# Learned estimates of DFT results for possibly hypothetical materials (not simulated directly)

When Pt40Fe15Sc in P1, No. 1 is calculated with ML-DFT-r2SCAN, the interband ε2 (5 eV) is 6.68.
We ran ML-DFT-r2SCAN on U4B3 in Pnma, No. 62 and found that its transverse sound speed is 2.44 km/s.
When Mg9Zr2N12 in P-1, No. 2 is calculated with ML-r2SCAN+SOC, the conduction spin splitting is 0.0 meV.
When Sn2In6Ba in P-3m1, No. 164 is calculated with ML-DFT-r2SCAN, the states at Fermi level with spin-orbit coupling is 0.403 per eV per atom.
When Al3Co13 in Amm2, No. 38 is calculated with ML-DFT-r2SCAN, the interband ε2 (1.5 eV) is 25.5.
When IrRuBaB2 in I-4m2, No. 119 is calculated with ML-DFT-r2SCAN, the Poisson ratio is 0.271.
We ran ML-DFT-HSE06 on InGeS3 in P-31m, No. 162 and found that its refractive index is 2.51.
When RhRu2Ni11VSc2 in Cm, No. 8 is calculated with ML-DFT-r2SCAN, the formation energy with spin-orbit coupling is -0.22 eV/atom.
We ran ML-DFT-r2SCAN on ZnY2O in Cmcm, No. 63 and found that its hydrostatic bulk modulus is 90 GPa.
We ran ML-DFT-r2SCAN on Ga5Ag6Mg in Cmmm, No. 65 and found that its reflectance (450 nm) is 76.3 %.
When Na3CrF4 in Pm-3m is calculated with ML-r2SCAN+U+rVV10, the universal anisotropy index is 0.71.
We ran ML-r2SCAN+U on Pt2CuRbCsO6 in R3m, No. 160 and found that its hole density of states mass is 9.3 m_e.
When glassy Te-Ni-Si (11 at.% Ni and 4 at.% Si, balance Te) is calculated with ML-r2SCAN+rVV10 (remark: a learned potential made the glass), the mean bond length is 2.731 Å.
We ran ML-r2SCAN+rVV10 on GaCaO2Br in C2/m, No. 12 and found that its predicted least direct gap is 4.06 eV.
We ran ML-DFT-r2SCAN on SnMgLa2O6 in P2_1/c, No. 14 (300 K) and found that its frequency below which heat is carried (50%) is 52.2 cm-1.
We ran ML-DFT-r2SCAN on La8Co3Ge8As4Au in C2/m, No. 12 and found that its states at Fermi level is 0.364 per eV per atom.